# Surrogate-model predictions for possibly hypothetical materials

compound, method, electron barrier [eV]
Pd(001) coating on HfGeO4(112) (scheelite type), ML-r2SCAN+rVV10 with HSE06 band edges, 3.28
Al(111) coating on LiYF4(101) (scheelite type), ML-r2SCAN+rVV10 with HSE06 band edges, 3.21
Mo(110) coating on Sb2O3(100) (valentinite type), ML-r2SCAN+rVV10 with HSE06 band edges, 1.11
CuAu(101) coating on AlN(10−10) (wurtzite type), ML-r2SCAN+rVV10 with HSE06 band edges, 3.32